Estimated by a model fitted to DFT

With ML-predicted HSE06, we obtain for W on Hf's site next to W on Hf's site in polar orthorhombic HfO2 (remark: shallow levels aren't counted) a thermodynamic -6/-8 level above the valence band of 5.69 eV.